## GaAs0.5P0.5/GaAs0.625Sb0.375, (001) orientation, at the in-plane lattice constant of GaAs
ML-HSE06 with spin–orbit coupling results
remark: this method failed a lab check
conduction band step from GaAs0.5P0.5 to GaAs0.625Sb0.375: -0.2 eV

## single-layer SnSe/Pd (100)
ML-r2SCAN+rVV10 with HSE06 band edges results
remark: this method failed a lab check
n-type Schottky barrier height: 0.6 eV

## Sr2Y3Te6 [C2/m, No. 12]
ML-r2SCAN+rVV10 results
estimated Eg: 0.0 eV

## Sr3Ir4Si4 [I-43m, No. 217]
ML-DFT (r2SCAN) results
ΔEf: -0.9 eV atom⁻¹

## orthorhombic YAlO3 (001) with a rhombohedral LaCuO3 (11-20) overlayer
ML-r2SCAN+rVV10 results
remark: this method failed a lab check
work per unit area to separate the interface into two free surfaces: 3.1 J/m2

## trigonal GaAsO4 (0001) with an orthorhombic V3B4 (001) overlayer
ML-r2SCAN+rVV10 results
remark: this method failed a lab check
work per unit area to separate the interface into two free surfaces: 3.2 J/m2

## Y2Mg2SnAsIr2(112) [I4/mmm, No. 139]
ML-DFT (r2SCAN) results
work function: 3.6 eV

## Ca4CdTe5 [I-4, No. 82]
ML-HSEsol results
static dielectric constant κ: 7